Approximate values: calculated results with some random noise added.

As for a substitutional antimony impurity at the a-Ti₀.₃₃(Si,Ge)0.67-on-Si₀.₅Ge₀.₅ contact (sample 4, atomic plane 3, Si site 2, first shell of 1 Ge and 3 Si), the electron SBH shift with approximate HSE06 with spin–orbit coupling (Ansatz) comes out at about -0.37 eV.
According to approximate HSE06, the binding energy E_b (positive = bound) for neutral pair from neutral constituents for Al on B's site next to Al on B's site in h-BN (P63/mmc) (remark: Al_B–Al_B(0) has rearranged away from the named sites) equals about -0.17 eV.
For reference, the approximate HSE06 migration energy (E_m) parallel to [0 0 1] for Niᵢ migration in α-quartz GeO₂ (doubly positive, unpaired electrons: 2) is 0.08 eV.
At the approximate r2SCAN level, the energy of segregation to the interface from within GaAs for the In₀.₂₅Ga₀.₇₅As/GaAs(001) heterostructure with an interfacial As atom replaced by Sb (1.56×10¹⁴ per cm²) is 0.0 eV.
Note that the approximate r2SCAN E_rel (lowest found at r = 4.5 Å, q = -3, zero at the nearest pair) for Sc at the Ga position adjacent to a missing Ga atom in wurtzite GaN (remark: Sc_Ga–v_Ga can rearrange into a lower defect) is about 0.02 eV.
Using approximate r²SCAN with HSE06 band edges, we find that the Schottky barrier Φ_p for a MgRh/SiGe(110) Schottky junction (remark: this method failed its lab check) is -0.09 eV.
If approximate HSE06 is used for Ge at the Si position adjacent to Ge at the Si position in quartz (SiO₂) (P3₂21, no. 154), the resulting binding energy E_b (positive = bound) for Fermi energy at mid-gap is about -0.06 eV.
In the approximate r2SCAN description of F on O's site next to Ga on Zr's site in monoclinic ZrO2 (P21/c), the E_rel (lowest found at r = 5.02 Å, q = 0, zero at the nearest pair) is 0.2 eV.
Using approximate HSE06 (VASP, unrelaxed, spin orbit: False), we find that the electron SBH shift for In substituting for Ge at the interface of amorphous Ti₀.₅₀(Si,Ge)0.50 on Si₀.₅Ge₀.₅ (plane 1, site 4, 3 Ti and 3 Si neighbors, wide sample 4) is 0.05 eV.
In the approximate r2SCAN description of N in place of Ge or Si at the interface of Si0.75Ge0.25 on Si(001) (1.69×10¹⁴ per cm²) (remark: another sort of site lies lower; the alloy is an ordered stand-in; a nearly equal site gives another shift), the energy of segregation to the interface from within Si₀.₇₅Ge₀.₂₅ is -0.08 eV.
